These calculated values have been blurred a little, so none is exact.

Our approximate r²SCAN estimate of the segregation energy relative to bulk germanium for Se substituting for Ge or Si at the interface between Si0.5Ge0.5 and the Ge(001) substrate (areal density 0.78 × 10¹⁴ cm⁻²) (remark: the alloy is an ordered stand-in) is -0.07 eV.
Modelling Cd substituting for Ga or In at the In0.5Ga0.5P/GaAs(001) interface (areal density 1.56 × 10¹⁴ cm⁻²) with approximate HSE06, one finds that the interfacial segregation energy relative to bulk In0.5Ga0.5P is about -0.25 eV.
Question: For selenium occupying the arsenic site at the boundary between the AlAs layer and the underlying GaAs(001) (areal density 0.78 × 10¹⁴ cm⁻²), what is the interfacial segregation energy relative to bulk AlAs in approximate r²SCAN? Answer: about 0.0 eV.
For reference, the approximate HSE06 interfacial segregation energy relative to bulk Si0.5Ge0.5 for Na in an interfacial interstitial site of the Si0.5Ge0.5/Si(110) heterostructure (areal density 1.19 × 10¹⁴ cm⁻²) (remark: the alloy is an ordered stand-in) is about 0.02 eV.
Approximate r²SCAN puts the segregation energy relative to bulk silicon for gallium substituted for germanium or silicon at the interface of Si0.5Ge0.5 grown on Si(001) (areal density 0.84 × 10¹⁴ cm⁻²) (remark: the alloy is an ordered stand-in) at -0.3 eV.
Note that the approximate r²SCAN segregation energy relative to bulk silicon for bismuth substituted for germanium or silicon at the interface of Si0.75Ge0.25 grown on Si(001) (areal density 0.84 × 10¹⁴ cm⁻²) (remark: the alloy is an ordered stand-in) is about -0.1 eV.
Checked the approximate r²SCAN segregation energy relative to bulk silicon for S in place of Ge or Si at the interface of Si0.5Ge0.5 on Si(111) (1.95×10¹⁴ per cm²) (remark: the alloy is an ordered stand-in) and got about -0.09 eV.
At the approximate HSE06 level, the interfacial segregation energy relative to bulk GaN for carbon occupying the nitrogen site at the boundary between the AlN layer and the underlying GaN(0001) (areal density 2.85 × 10¹⁴ cm⁻²) is about -0.03 eV.
Result for Cd substituting for Ga or In at the In0.5Ga0.5As/InP(001) interface (areal density 1.43 × 10¹⁴ cm⁻²), approximate HSE06 level, interfacial segregation energy relative to bulk InP: about -0.23 eV.
The approximate r²SCAN result for the interfacial segregation energy relative to bulk GaN of bismuth occupying the nitrogen site at the boundary between the In0.25Ga0.75N layer and the underlying GaN(0001) (areal density 2.85 × 10¹⁴ cm⁻²) is about -0.61 eV.
We consider S in place of Ge or Si at the interface of Ge on Si(001) (0.84×10¹⁴ per cm²), for which the approximate r²SCAN segregation energy relative to bulk silicon is about 0.0 eV.
Property: interfacial segregation energy relative to bulk GaN; system: Si substituting for Al or Ga at the AlN/GaN(0001) interface (areal density 0.71 × 10¹⁴ cm⁻²); approximate r²SCAN value: 0.28 eV.
[approximate r²SCAN] The segregation energy relative to bulk germanium for S replacing Ge or Si at the interface between Ge and the Si(001) substrate (areal density 1.69 × 10¹⁴ cm⁻²) is about -0.2 eV.
Method: approximate HSE06; property: segregation energy relative to bulk germanium; structure: B substituting for Ge or Si at the interface between Si0.5Ge0.5 and the Ge(001) substrate (areal density 1.55 × 10¹⁴ cm⁻²) (remark: the alloy is an ordered stand-in); value: 0.1 eV.
What does approximate r²SCAN give for the interfacial segregation energy relative to bulk Si0.5Ge0.5 of O in an interfacial interstitial site of the Si0.5Ge0.5/Si(111) heterostructure (areal density 1.95 × 10¹⁴ cm⁻²) (remark: the alloy is an ordered stand-in)? about -0.04 eV.
